Machine-learning estimates for materials that may not exist (not calculations)

* Sm6Mg3Ti3Ni5O26 (space group P2_1/c, monoclinic): ML-r2SCAN+U CBM effective mass 2.14 mₑ
* radium uranium oxide (Ra3UO6) (space group C2/m, monoclinic): ML-DFT (r2SCAN) (remark: without LO-TO splitting) top zone-centre optical mode 677 cm⁻¹
* Ag2ZnS2 (space group Pmmm), neutral Ag vacancy, Ag-rich: ML-DFT (r2SCAN) ΔEf 0.45 eV
* Cu2HgSiS4(010)/Ag2BaSnS4(010) interface: ML-r2SCAN+rVV10 (remark: this method failed a lab check) W_sep 0.40 J m⁻²
* Si(111) contacted by PdBi2, with Ge segregation: ML-DFT (r2SCAN) interfacial energy per unit area (γ_int) 0.45 J m⁻²
* Sr3ZrO5 (space group P1): ML-r2SCAN, with HSE06's ε∞ static εr 17.8
* SrScPt2Pd intermetallic (space group I-4m2, tetragonal): ML-DFT (r2SCAN) enthalpy of formation -0.98 eV per atom
* Ti2NbZn intermetallic (space group Cmcm, orthorhombic), (100) surface plane: ML-DFT (r2SCAN) specific surface energy 2.10 J m⁻²